palladium diarsenide/AlGaN2(0001) metal-semiconductor junction by ML-r2SCAN -> interfacial energy σ 1.77 J m-2
LaRh3/Ga2AsP(001) metal-semiconductor junction by ML-r2SCAN -> interfacial energy σ -0.59 J m-2
molybdenum disilicide/cadmium selenide (000-1) metal-semiconductor junction by ML-r2SCAN -> interfacial energy σ 1.83 J m-2
Rh2Sn/cadmium selenide (10-10) metal-semiconductor junction by ML-r2SCAN -> interfacial energy σ 0.79 J m-2
Mg2Au/4H-SiC(0001) metal-semiconductor junction by ML-r2SCAN -> interfacial energy σ 1.67 J m-2
PtGe2 on BP(001) by ML-r2SCAN -> interfacial energy σ 0.88 J m-2
Sc3CoC4 on AlP(110) by ML-r2SCAN -> interfacial energy σ 0.20 J m-2
Ca3Au/cadmium sulfide (10-10) metal-semiconductor junction by ML-r2SCAN -> interfacial energy σ -3.07 J m-2
Zr5Si3/β-Ga2O3(001) metal-semiconductor junction by ML-r2SCAN -> interfacial energy σ -1.99 J m-2
Nb3Pt/zinc oxide (000-1) metal-semiconductor junction by ML-r2SCAN -> interfacial energy σ -1.12 J m-2
PdGe on CdTe(110) by ML-r2SCAN -> interfacial energy σ 0.78 J m-2
ScNi on AlN(10-10) by ML-r2SCAN -> interfacial energy σ 1.17 J m-2
Au3Cu/O-terminated diamond(110) metal-semiconductor junction by ML-r2SCAN -> interfacial energy σ 2.61 J m-2
PdSn on AlP(001) by ML-r2SCAN -> interfacial energy σ 1.03 J m-2
Hf2Au/zinc oxide (0001) metal-semiconductor junction by ML-r2SCAN -> interfacial energy σ -4.49 J m-2
PdCu/germanium(001) metal-semiconductor junction by ML-r2SCAN -> interfacial energy σ -0.34 J m-2